| crystal | symmetry | theory | ΔHf [eV/atom] |
|---|---|---|---|
| rhombohedral Mo2 O12 Pd1 Ra4 | R3̄m | ML-r2SCAN meta-GGA | -2.42 |
| cubic Al10 Au2 Li5 Pd3 | Fm3̄m | ML-r2SCAN meta-GGA | -0.59 |
| tetragonal C1 N2 Zr6 | P4/nbm | ML-r2SCAN meta-GGA | -1.13 |
| Ti6WRu5 | Immm | ML-r2SCAN meta-GGA | -0.68 |
| orthorhombic Cu1 Ge3 Se4 | Pmn2₁ | ML-r2SCAN meta-GGA | -0.16 |
| tetragonal Ca1 Mo5 Si3 | P4/nmm | ML-r2SCAN meta-GGA | -0.32 |
| rhombohedral Cr2 N3 Zr5 | R3̄m | ML-r2SCAN meta-GGA | -1.10 |
| Sr3Al2N4 | P21/c | ML-r2SCAN meta-GGA | -1.18 |
| rhombohedral As6 O24 Sn3 W1 | R3 | ML-r2SCAN meta-GGA | -1.54 |
| monoclinic Lu1 Ni3 P4 S16 | Pm | ML-r2SCAN+U | -0.50 |
| hexagonal Ag1 Ba1 | P6₃/mmc | ML-r2SCAN+rVV10 | -0.19 |
| triclinic Dy5 Ga3 N20 O1 Si9 Sr1 | P1 | ML-r2SCAN meta-GGA | -1.49 |
| Be3MnN4 | I-42m | ML-r2SCAN meta-GGA | -0.77 |
| monoclinic Al2 Ni1 O5 | C2/m | ML-r2SCAN+U | -2.33 |
| orthorhombic Br2 Ge1 Te1 | Pnna | ML-r2SCAN+rVV10 | -0.42 |
| orthorhombic Ga2 Y2 Zr1 | Pmmm | ML-r2SCAN meta-GGA | -0.55 |
| hexagonal Ga2 Ir2 Mg4 Sc5 Zr2 | P6/m | ML-r2SCAN meta-GGA | -0.51 |
| NaVO3 | P21/c | ML-r2SCAN meta-GGA | -2.47 |
| orthorhombic Al1 Au1 Bi1 Pb4 | Imma | ML-HSE06+D3 | 0.04 |
| CaAgIrPbF10 | P-1 | ML-r2SCAN meta-GGA | -2.36 |
| Co2InAlO6 | P-1 | ML-r2SCAN+U | -1.88 |
| K3Li35I40 | Fm-3m | ML-r2SCAN meta-GGA | -1.37 |
| orthorhombic Cd3 In1 Rb2 | Pmma | ML-r2SCAN meta-GGA | -0.15 |
| CsRbMg2O3 | Cm | ML-HSE06 hybrid DFT | -1.93 |